# Values estimated by a neural network (not simulated directly)

| Compound | Space group | Case | Theory | Result |
|---|---|---|---|---|
| MgLaSiPS6 | R3, #146 | calculated at 300 K | ML-r2SCAN+rVV10 | κ_lat without phonon-isotope scattering 2.36 W/(m K) |
| RbSb2 | C2/m | at 300 K | ML-r2SCAN+rVV10 | κ_lat without phonon-isotope scattering 0.85 W/(m K) |
| AlDyO3 | Pnma, #62 | calculated at 300 K | ML-r2SCAN+U | κ_lat without phonon-isotope scattering 11.0 W/(m K) |
| Y2LaTl3S6 | C2/m, #12 | calculated at 300 K | ML-r2SCAN+rVV10 | κ_lat without phonon-isotope scattering 1.25 W/(m K) |
| In12Ga2Zn3S24 | I-4m2, #119 | calculated at 300 K | ML-DFT-r2SCAN | κ_lat without phonon-isotope scattering 3.4 W/(m K) |
| Mn5Zn3Co5Cu2F30 | P-1 | at 300 K | ML-r2SCAN+U | κ_lat without phonon-isotope scattering 2.33 W/(m K) |
| Al3LuPb2O8 | Pn-3m, #224 | temperature: 300 | ML-DFT-r2SCAN | directionally averaged lattice thermal conductivity κl at room temperature for a monoisotopic composition (Peierls–Boltzmann equation, r2SCAN) 1.66 W/(m K) |
| UGd2Se5 | Pnma, #62 | - | ML-r2SCAN+rVV10 | directionally averaged lattice thermal conductivity κl at room temperature for a monoisotopic composition (Peierls–Boltzmann equation, r2SCAN) 1.67 W/(m K) |
| SrMgSe2 | Pmn2_1, #31 | calculated at 300 K | ML-r2SCAN+rVV10 | κ_lat without phonon-isotope scattering 3.8 W/(m K) |
| Al2TeSe4 | I4/m | - | ML-r2SCAN+rVV10 | directionally averaged lattice thermal conductivity κl at room temperature for a monoisotopic composition (Peierls–Boltzmann equation, r2SCAN) 5.1 W/(m K) |
| Zn4CdTe5 | I-4, #82 | temperature: 300 | ML-DFT-r2SCAN | directionally averaged lattice thermal conductivity κl at room temperature for a monoisotopic composition (Peierls–Boltzmann equation, r2SCAN) 8.4 W/(m K) |
| YSr2SbN4 | Pmn2_1, #31 | temperature: 300 | ML-DFT-r2SCAN | directionally averaged lattice thermal conductivity κl at room temperature for a monoisotopic composition (Peierls–Boltzmann equation, r2SCAN) 10.4 W/(m K) |
| Cd2CuBS4 | I-4, #82 | temperature: 300 | ML-DFT-r2SCAN | directionally averaged lattice thermal conductivity κl at room temperature for a monoisotopic composition (Peierls–Boltzmann equation, r2SCAN) 4.0 W/(m K) |
| Zn8GeSi2P2Se7 | P-4m2, #115 | temperature: 300 | ML-DFT-r2SCAN | directionally averaged lattice thermal conductivity κl at room temperature for a monoisotopic composition (Peierls–Boltzmann equation, r2SCAN) 14.2 W/(m K) |
| Ba4Bi2O9 | P63/mmc | - | ML-DFT-r2SCAN | directionally averaged lattice thermal conductivity κl at room temperature for a monoisotopic composition (Peierls–Boltzmann equation, r2SCAN) 1.14 W/(m K) |
| V2Fe4MgO12 | Cm, #8 | calculated at 300 K | ML-r2SCAN+U | κ_lat without phonon-isotope scattering 4.3 W/(m K) |